Estimates, from a fitted model

Likewise, Rh2.23Mn0.77As possesses an ML-estimated lattice thermal conductivity κ_L of 2.78 W/(m K).